Calculated results with some random noise added

At the approximate HSE06 level, a nearest-neighbor pair of an extra, interstitial beryllium atom and phosphorus replacing a nitrogen atom in wurtzite GaN (remark: the host may rearrange around P_N–Be_i(0)) shows a fixed-charge binding energy (q = 0) of 0.32 eV.
According to approximate HSE06, the F_O-Sr_Hf pair in polar orthorhombic HfO2 (remark: the host may rearrange around F_O–Sr_Hf(+1)) has a thermodynamic charge transition level (+1/-1) from the valence band of 1.4 eV.
At the approximate r2SCAN level, Hf_i(+4) in α-Al2O3 (remark: 1 of the search's elastic bands or relaxations gave no result, which could hide a lower path) shows an activation energy for migration (in all three dimensions) of 4.68 eV.
According to approximate HSE06, a complex of the Ga_Si substitutional defect and Ga at a site normally held by Si at nearest-neighbour separation in 4H-SiC has a ε(-1/-2) referenced to the valence band edge of 1.07 eV.